amorphous Zn0.6Si0.24Zr0.16O1.4; ML-r2SCAN with HSE06's shift (remark: a learned potential made the glass; this method failed a lab check); predicted Tauc-plot optical bandgap: 4.08 eV
amorphous Al63Hf21Na9Si7 oxide; ML-r2SCAN with HSE06's shift (remark: a learned potential made the glass; this method failed a lab check); predicted Tauc-plot optical bandgap: 5.94 eV
amorphous S55Sb38Te7; ML-r2SCAN with HSE06's shift (remark: a learned potential made the glass; this method failed a lab check); predicted Tauc-plot optical bandgap: 1.59 eV
amorphous Ti0.61Ta0.27La0.12O2.075; ML-r2SCAN with HSE06's shift (remark: a learned potential made the glass; this method failed a lab check); predicted Tauc-plot optical bandgap: 4.20 eV
amorphous Sr69Hf26Y5 oxynitride with 50% N; ML-r2SCAN with HSE06's shift (remark: a learned potential made the glass; this method failed a lab check); predicted Tauc-plot optical bandgap: 2.74 eV
amorphous Nb0.73Zr0.27O2.365; ML-r2SCAN with HSE06's shift (remark: a learned potential made the glass; this method failed a lab check); predicted Tauc-plot optical bandgap: 4.23 eV
amorphous Si0.35Al0.33Hf0.32OxNy (N/(N+O) = 0.23); ML-r2SCAN with HSE06's shift (remark: a learned potential made the glass; this method failed a lab check); predicted Tauc-plot optical bandgap: 4.58 eV
amorphous SnOxNy (N/(N+O) = 0.26); ML-r2SCAN with HSE06's shift (remark: a learned potential made the glass; this method failed a lab check); predicted Tauc-plot optical bandgap: 1.98 eV
amorphous Y0.69Si0.16Al0.15OxNy (N/(N+O) = 0.18); ML-r2SCAN with HSE06's shift (remark: a learned potential made the glass; this method failed a lab check); predicted Tauc-plot optical bandgap: 4.24 eV
amorphous Al82La9Si9 oxynitride with 26% N; ML-r2SCAN with HSE06's shift (remark: a learned potential made the glass; this method failed a lab check); predicted Tauc-plot optical bandgap: 5.10 eV
amorphous Zr79Ta10Sb11 oxide; ML-r2SCAN with HSE06's shift (remark: a learned potential made the glass; this method failed a lab check); predicted Tauc-plot optical bandgap: 4.73 eV
amorphous Ge7Si26Te67; ML-r2SCAN with HSE06's shift (remark: a learned potential made the glass; this method failed a lab check); predicted Tauc-plot optical bandgap: 0.99 eV
amorphous Sb17Se23Te60; ML-r2SCAN with HSE06's shift (remark: a learned potential made the glass; this method failed a lab check); predicted Tauc-plot optical bandgap: 0.61 eV
amorphous Si0.49Nb0.29Li0.22O1.815; ML-r2SCAN with HSE06's shift (remark: a learned potential made the glass; this method failed a lab check); predicted Tauc-plot optical bandgap: 4.68 eV
amorphous Si0.7Mg0.3OxNy (N/(N+O) = 0.26); ML-r2SCAN with HSE06's shift (remark: a learned potential made the glass; this method failed a lab check); predicted Tauc-plot optical bandgap: 5.48 eV
amorphous B0.65La0.15Al0.11Si0.09OxNy (N/(N+O) = 0.38); ML-r2SCAN with HSE06's shift (remark: a learned potential made the glass; this method failed a lab check); predicted Tauc-plot optical bandgap: 4.84 eV
amorphous Si61Hf39 oxynitride with 29% N; ML-r2SCAN with HSE06's shift (remark: a learned potential made the glass; this method failed a lab check); predicted Tauc-plot optical bandgap: 4.42 eV
amorphous W0.92Ta0.08O2.96; ML-r2SCAN with HSE06's shift (remark: a learned potential made the glass; this method failed a lab check); predicted Tauc-plot optical bandgap: 3.92 eV
amorphous Si62B13Ti13Ca12 oxide; ML-r2SCAN with HSE06's shift (remark: a learned potential made the glass; this method failed a lab check); predicted Tauc-plot optical bandgap: 4.76 eV
amorphous Se75Sn18Te7; ML-r2SCAN with HSE06's shift (remark: a learned potential made the glass; this method failed a lab check); predicted Tauc-plot optical bandgap: 1.16 eV
amorphous HfO2–ZrO2–La2O3 (57.9 mol% HfO2, 36.8 mol% ZrO2, 5.3 mol% La2O3); ML-r2SCAN with HSE06's shift (remark: a learned potential made the glass; this method failed a lab check); predicted Tauc-plot optical bandgap: 5.28 eV
amorphous In64Si20B16 oxide; ML-r2SCAN with HSE06's shift (remark: a learned potential made the glass; this method failed a lab check); predicted Tauc-plot optical bandgap: 3.04 eV
amorphous Si0.84La0.16OxNy (N/(N+O) = 0.69); ML-r2SCAN with HSE06's shift (remark: a learned potential made the glass; this method failed a lab check); predicted Tauc-plot optical bandgap: 4.53 eV
amorphous Ba46Al42Co12 oxide; ML-r2SCAN with HSE06's shift (remark: a learned potential made the glass; this method failed a lab check); predicted Tauc-plot optical bandgap: 4.40 eV